README: all listed values are machine-learned estimates of what the stated method would give and should not be cited as calculations or measurements. Some random noise has been added.

Property: pair dissociation energy (energy needed to split the neutral pair into isolated neutral defects); system: a complex of a single B adatom and the Bi-on-S substitution at nearest-neighbour separation in monolayer MoS2; estimated HSE06 value: about 2.2 eV.
Modelling the nearest-neighbour pair of the Au_i defect and interstitial Ru in Ge (Fd-3m) with estimated HSE06, one finds that the pair binding energy (energy of the isolated neutral defects minus that of the neutral pair) is 0.8 eV.
At the estimated r2SCAN level, the interfacial segregation energy for an interstitial Cl atom at the interface between Pt (fcc) and Si(110) (remark: an idealized interface) is -4.93 eV.
The estimated HSE06 value of the binding energy (neutral pair relative to its separate neutral parts, positive if bound) for Li on a host lattice site as a nearest neighbour of the Mg-on-Si substitution in silicon is 2.2 eV.
For the association energy (energy released on pairing, with all species neutral) for the 1NN complex of vanadium at an interstitial site with an extra Nb atom between lattice sites in Si2N2O, the estimated HSE06 value is about 2.2 eV.
The binding energy (cost of moving the two defects far apart, all species neutral) that estimated HSE06 assigns to an adsorbed Al atom with Mg on the W sublattice as its nearest neighbour in monolayer WSe2 is 2.2 eV.
Property: segregation energy (final minus initial energy as the dopant leaves the semiconductor interior for the best interface site); system: Ru at an interstitial site at the boundary between Si(001) and a film of Ti (hcp) (remark: an idealized interface); estimated r2SCAN value: -2.3 eV.
As for one Nb atom in an interstitial position located at the SiGe(110)/HfSi boundary (remark: an idealized interface), the segregation energy per atom (most stable interface position minus a position inside the semiconductor) with estimated r2SCAN comes out at -2.59 eV.
Evaluating the relaxed separation work for Au(111) bonded to PdSi(111) (MnP structure) with F at a dose of 1.2e15 cm^-2 in between (remark: this method has passed no lab check, and failed one on pairs that react) with estimated r2SCAN+rVV10 gives 0.3 J/m².
According to estimated r2SCAN, the work of adhesion (energy per area to part the interface into relaxed surfaces, leaving the impurity where the energy is lower) for LaOBr(001) (matlockite structure) coated with Cr(110), with 5.8e14 atoms/cm² of H at the boundary (remark: not checked against measurements) equals 0.0 J/m2.
Next is a single Pd atom replacing Si directly beside an interstitial C atom in SiGe (F-43m), where estimated HSE06 puts the neutral complex binding energy at about 1.6 eV.
